1. GeH3I in P21/c: ML-r2SCAN+rVV10 shifted to the HSE06 gap predicted excess of the optical onset over the energy gap 0.162 eV